Mo2ScAgO8 [P-1] by ML-r2SCAN+U, with HSE06's ε∞ -> static dielectric constant 14.3
Mo2La2O7 [I4_1/a] by ML-r2SCAN+U and HSE06 -> static dielectric constant 26.7
BaCaMgF6 [Imma] by ML-r2SCAN -> static dielectric constant 11.1
Y2O2(CeN2) [P-3m1] by ML-r2SCAN -> static dielectric constant 27.7
Sn2As2Se7 [Fdd2] by ML-r2SCAN -> static dielectric constant 13.2
GaPo [C2/m] by ML-r2SCAN and r2SCAN+rVV10 -> static dielectric constant 13.2
Ca6Na4Si5O18 [I4/mmm] by ML-r2SCAN -> static dielectric constant 11.2
Zn2P2S6 [R-3] by ML-r2SCAN and r2SCAN+rVV10 -> static dielectric constant 13.3
yttrium molybdate (Y2Mo3O12) [Ia-3d] by ML-r2SCAN, with HSE06's ε∞ -> static dielectric constant 7.7
KBaGe2Br7 [P312] by ML-r2SCAN and r2SCAN+rVV10 -> static dielectric constant 18.4
VGaSe3 [P2_1/m] by ML-r2SCAN and r2SCAN+rVV10 -> static dielectric constant 13.1
Sr6ScGa(BO3)6 [R-3] by ML-r2SCAN0 -> static dielectric constant 9.8
ordered Cd0.5Zn0.5Sb [Pca2_1] by ML-r2SCAN and r2SCAN+rVV10 -> static dielectric constant 31.3
ZnNiF4 [R-3] by ML-r2SCAN -> static dielectric constant 6.08
BiNdO4 [C2/c] by ML-r2SCAN and HSE06 -> static dielectric constant 17.0
Cs6Ca3SiGe2O12 [P4/mmm] by ML-r2SCAN -> static dielectric constant 10.7
Ba4Si3Ge3O16 [P1] by ML-r2SCAN -> static dielectric constant 9.0
lithium oxide (Li2O) [I4_1/amd] by ML-r2SCAN -> static dielectric constant 6.8
CuLaO2 [P3m1] by ML-r2SCAN -> static dielectric constant 14.8
Th3PbO7 [Cm] by ML-HSE06 -> static dielectric constant 31.7
HfCu2Na2Se4 [C2/m] by ML-r2SCAN and r2SCAN+rVV10 -> static dielectric constant 24.8
Rh15CrNi8O32 [Cm] by ML-r2SCAN+U and HSE06 -> static dielectric constant 10.0
Li3NbO8 [I-42m] by ML-r2SCAN -> static dielectric constant 14.2
Au3NiVBaO9 [P1] by ML-r2SCAN, with HSE06's ε∞ -> static dielectric constant 9.2
TiMgSiO5 [P1] by ML-r2SCANh -> static dielectric constant 19.3
Nb2LiYO7 [I-4m2] by ML-r2SCAN -> static dielectric constant 49.6
CoPoO4·H2O [C2/c] by ML-r2SCAN+U and HSE06 -> static dielectric constant 13.9
C15H17N3O3S [P-1] by ML-r2SCAN -> static dielectric constant 4.07
Ge2Si [C2] by ML-r2SCAN -> static dielectric constant 15.0
Mg5Ce3(CN2)2N6 [R-3m] by ML-r2SCAN -> static dielectric constant 26.6
iron ditelluride (FeTe2) [Pnnm] by ML-r2SCAN -> static dielectric constant 26.6
Y3O4F [C2/m] by ML-r2SCAN -> static dielectric constant 16.9